AlMgNaF₆ in Pna2₁, #33 by ML-r2SCAN shifted to the HSE06 gap => estimated onset above band gap 0.236 eV
Cd₄RaS₄O₁₇ in P3₁, #144 by ML-r2SCAN shifted to the HSE06 gap => estimated onset above band gap 1.071 eV
RuErSr₃O₆ in C2/c, #15 by ML-r2SCAN+U shifted to the HSE06 gap (remark: 4f levels left out) => estimated onset above band gap 0.089 eV
Se6H16AgZnF4N4 in C2/c by ML-r2SCAN+rVV10 shifted to the HSE06 gap => estimated onset above band gap 0.068 eV
C10H12SrN2O8S2 in P21/c by ML-r2SCAN+rVV10 shifted to the HSE06 gap => estimated onset above band gap 0.054 eV
C₁₈H₁₂N₆PdS₄ in P-1, #2 by ML-r2SCAN+rVV10 shifted to the HSE06 gap => estimated onset above band gap 0.058 eV
Fe2NiPtO6 in P21/c by ML-r2SCAN+U shifted to the HSE06 gap => estimated onset above band gap 0.109 eV
La2Lu2TaTiN7 in P3m1 by ML-r2SCAN shifted to the HSE06 gap => estimated onset above band gap 0.575 eV
CsCaYCl6 in P312 by ML-r2SCAN+rVV10 shifted to the HSE06 gap => estimated onset above band gap 0.069 eV
In₂Ag₂SiSe₆ in Cc, #9 by ML-r2SCAN+rVV10 shifted to the HSE06 gap => estimated onset above band gap 0.254 eV
CsGeI2Br in Cm by ML-r2SCAN+rVV10 shifted to the HSE06 gap => estimated onset above band gap 0.027 eV
FeCoSr₃O₆ in C2/c, #15 by ML-r2SCAN shifted to the HSE06 gap => estimated onset above band gap 0.111 eV
CaLi₂H₄ in C2/m, #12 by ML-r2SCAN shifted to the HSE06 gap + SOC => estimated onset above band gap 0.504 eV
MnHgBr₄ in R-3m, #166 by ML-r2SCAN+U+rVV10 shifted to the HSE06 gap => estimated onset above band gap 0.771 eV
Sc₂CaTe₄ in Cmcm, #63 by ML-r2SCAN+rVV10 shifted to the HSE06 gap => estimated onset above band gap 0.679 eV
BiSr₄O₇ in P2₁, #4 by ML-r2SCAN+rVV10 shifted to the HSE06 gap => estimated onset above band gap 0.082 eV